Cu2Zr3As2O12 in Cmce by ML-r2SCANh => εs 14.2
MoLi4O5 in P-1 by ML-DFT (r2SCAN) => εs 21.0
SrTi6O13 in P-1 by ML-r2SCANh => εs 48.2
AlGaYGdO6 in P-1 by ML-hybrid DFT (HSE06) => εs 18.8
Mn2NaAsO6 in R3 by ML-r2SCAN+U, with HSE06's ε∞ => εs 13.2
Sr4Sb2S in I-42d by ML-r2SCAN and r2SCAN+rVV10 => εs 17.1
Mg2CuO3 in P312 by ML-DFT (r2SCAN) => εs 12.6
MoGaYO6 in Pmn21 by ML-DFT (r2SCAN) => εs 26.5